1. molybdenum (Mo) (Im-3m), dilute Hf impurity: ML-r²SCAN ΔH_sol (elemental solute reference) -0.46 eV